Estimates, from a fitted model

# ML-estimated Debye temperature [kelvin]; ML-estimated bulk modulus [GPa]; ML-estimated melting point [K]
Cr1.7Cd0.3As [P-62m] 327 104 1381
CdFe6Sn6 324 101 1199
VGeTe3 193 36.5 1036
BiYSeSO 224 68 1417
Cu0.9Ba0.1WO4 (copper barium tungsten oxide) 358 116 1473
ZnMo6S8 302 92 1581
TiNbLiN3 (titanium niobium lithium nitride) 660 197 1978
Nb0.87Ti0.13B2 883 284 3201
Ti3Al0.1Ga0.9 [P63/mmc] 436 112 1712
Ag2Pd3S4 (silver palladium sulfide) 214 87 1137
Mg1.97Ni0.03Ge0.31Sn0.69 373 45.9 1113
W0.98S0.02B4.2 788 276 2557
Ba2LiFeSi2 (barium lithium iron silicide) 229 34.8 1177
LaFe2Ni intermetallic 232 86 1195
LiSb4Rh6 281 152 1539
TbBe13 intermetallic 903 115 1915